Estimates, from a fitted model

Columns: ML-estimated energy gap [electron volts]; ML-estimated thermal conductivity [W/mK]; ML-estimated Debye temperature [K]; ML-estimated melting temperature [kelvin]
R-3m NaTm0.2Yb0.8O2 is 4.31, 4.0, 410, 2100
Lu0.27Tb0.73VO4 is 3.55, 6.6, 410, 2000
ZnHg₂.₉₄Cu₀.₀₆Se₂Cl₄ is 2.17, 0.43, 140, 730
Rb2PrAgI6 is 2.92, 0.29, 110, 820
TmCs₃SbAs is 1.07, 0.57, 120, 1100
Ni₀.₇₄Zn₀.₂₆O is 3.56, 11, 550, 1900
RbCdAgS2 is 2.53, 0.71, 190, 1100
TlScSe₂O₈ is 4.35, 1.9, 270, 1000
Zn₀.₉₂Mn₀.₀₈O (#186) is 3.32, 13, 410, 1900
Ca₂GeP₂ is 1.09, 2.3, 390, 1500
K3Ge2P6IrO16 is 4.24, 2.4, 360, 1000
Tm₅Sr₈O₁₅F is 5.50, 1.6, 390, 2400
In0.1Ga0.9CuTe2 is 1.26, 4.5, 220, 1100
RbGaO2 is 4.88, 4.2, 340, 1700
Y0.94Yb0.06OF is 6.69, 5.0, 470, 2300
LiAl₀.₉Ga₀.₁Ge₂O₆ is 5.94, 5.1, 580, 1600
BFe₂IO₄ is 2.04, 4.9, 330, 1300
AgAsH₄S₅ is 2.62, 0.78, 210, 510
TiCaTeO₆ is 3.41, 4.7, 470, 1800
Ga₆Cd₃Sm₄Se₁₂S₆ is 2.40, 0.9, 220, 1200
CaCd0.8Zn1.2Sb2 is 0.35, 1.7, 220, 1200
KCs₂Br₂I (#62) is 5.92, 0.55, 130, 850
Ga₀.₄₆In₁.₅₄Se₃ is 1.99, 0.9, 190, 1100
Tl0.25Na0.75NdS2 is 2.82, 1.2, 250, 1500